Properties predicted by machine learning for materials that may not exist.

Q: What does ML-r2SCAN+rVV10 give for non-crystalline Na$_{0.79}$Si$_{0.15}$W$_{0.06}$O$_{0.875}$ (remark: a learned potential made the glass)?
A: The formation energy is -2.25 eV per atom.

Q: What does ML-r2SCAN give for Mg2Mn2VO5 (Immm)?
A: The m$_e$* is 0.41 m_e.

Q: What does ML-r2SCAN+rVV10 give for non-crystalline SiAlLaO$_x$N$_y$ (Si:Al:La = 66:19:15, O:N = 42:58) (remark: a learned potential made the glass)?
A: The gravimetric density is 3.63 g/cm^3.

Q: What does ML-r2SCAN+rVV10 give for a bilayer of ZrNI (remark: this method failed a lab check)?
A: The work of separation is 0.261 J/m².

Task: estimate the ML-r2SCAN+rVV10 result for Pb(001) on NbB(111) (CrB structure) (remark: this method failed a lab check).
Answer: work of separation 1.77 J/m²

Task: estimate the ML-r2SCAN result for Ag6Ni5In (Immm).
Answer: enthalpy of formation 0.16 eV per atom

Task: estimate the ML-r2SCAN result for Bi$_2$Ra$_4$O$_9$ (No. 2).
Answer: predicted bandgap 1.20 eV

Q: What does ML-r2SCAN give for Er3Ga5Ir3Ru3Pt3 (Pbam) (remark: 4f levels left out)?
A: The predicted bandgap is 0.00 eV.

Task: estimate the ML-r2SCAN+rVV10 with HSE06 band edges result for the iridium(001)/scandium nitride (001) (rock salt structure) interface.
Answer: n-type Schottky barrier height 0.06 eV

Task: estimate the ML-r2SCAN+rVV10 with HSE06 band edges result for lead sulfide (100) (Fm$\bar{3}$m)/lithium peroxide (11$\bar{2}$0) (P6$_3$/mmc).
Answer: VBO (PbS relative to LiO) 2.25 eV

Q: What does ML-r2SCAN give for a neutral Te vacancy in Cu2HgSiTe2Se2 (P1) (Te-rich)?
A: The formation enthalpy is 1.49 eV.

Q: What does ML-RPBE give for Ni$_6$AsSe$_2$(21$\bar{3}$0) surface (No. 189)?
A: The E$_{ads}$(N) from RPBE is 0.70 eV.

Q: What does ML-r2SCAN give for RhGaLa$_2$O$_6$(411) surface (No. 26)?
A: The surface formation energy is 1.49 J/m².

Task: estimate the ML-r2SCAN result for Ga$_8$Sr$_8$O$_{19}$ (No. 12).
Answer: enthalpy of formation -2.52 eV per atom

Task: estimate the ML-r2SCAN+rVV10 and HSE06 result for RbSbTeSe (R3m).
Answer: ε$_s$ 50.5

Q: What does ML-r2SCAN give for RbNiSb$_2$Pt$_3$(11$\bar{1}$) surface (No. 8)?
A: The surface formation energy is 0.59 J/m².